Formula  Space group  Theory  Remark  Result
Bi2Ru2O7(110)/Rb2ZnCl4(001) interface  -  ML-r2SCAN+rVV10 with HSE06 band edges  this method failed a lab check  n-type SBH 2.3 eV
cubic Zr3Gd2Pb3O12  Im-3m, No. 229  ML-DFT (r2SCAN)  -  electron effective mass m* 0.5 m_0
amorphous Fe63Ta37 oxide  -  ML-DFT (r2SCAN)  a learned potential made the glass  static dielectric constant 17
(In2O3)0.319(ZnO)0.312(SnO2)0.27(Al2O3)0.099 glass  -  ML-r2SCAN+rVV10  a learned potential made the glass  gravimetric density 6.2 g/cm³